Machine-learning estimates, not calculations

With ML-predicted r2SCAN+rVV10, we obtain for P-4m2 CdZnTe2(112) [zincblende (110)] on Fd-3m ZnRh2O4(110) a work per unit area to separate the interface into two free surfaces of 1.6 J m-2.